Machine-learning estimates, not calculations

Formula & Symmetry & Case & Theory & Remark & Result \\
\hline
zinc-blende InP & - & substitutional O on the P sublattice beside substitutional Mn on the In sublattice & ML-estimated HSE06 & shallow levels aren't counted & +1/0 level below the conduction band minimum 1.14 eV \\
diamond cubic Si & - & Lu on Si's site next to interstitial Co & ML-estimated HSE06 & shallow levels aren't counted & E_C − ε(+2/+1) 1.12 eV \\
tetragonal GeO2 & - & Sb-on-Ge substitution adjacent to substitutional S on the O site & ML-estimated HSE06 & shallow levels aren't counted & distance of the +5/+3 level below the conduction band 3.53 eV \\
baddeleyite (ZrO₂) & - & native O interstitial adjacent to an interstitial vanadium atom & ML-estimated HSE06 & shallow levels aren't counted & Ec − ε(2-/-) 0.68 eV \\
wurtzite GaN & P63mc & complex of a vacancy on the gallium site and a lithium interstitial & surrogate HSE06 & shallow levels aren't counted & charge transition level (0/-1) below the conduction band minimum 2.15 eV \\
monoclinic HfO2 & - & Be on Hf's site next to Sn on Hf's site & ML-HSE06 & shallow levels aren't counted & -2/-4 level below the conduction band minimum 0.95 eV \\
InGaZnO4 & P2/m & complex of the Sb-on-Zn substitution and one Hf atom in place of a host Zn atom at nearest-neighbour separation, an ordered alloy & ML-HSE06 & shallow levels aren't counted & ε(+2/+1) measured down from the conduction band edge 0.04 eV \\
h-BN & P63/mmc & Cd_B-F_N pair & ML-predicted HSE06 & shallow levels aren't counted & charge transition level (+1/0) below the conduction band minimum 1.86 eV \\